Q: What does ML-DFT (r2SCAN) give for SnNiZn<sub>11</sub> (C2/m, no. 12)?
A: The N(E<sub>F</sub>) is 0.298 per eV per atom.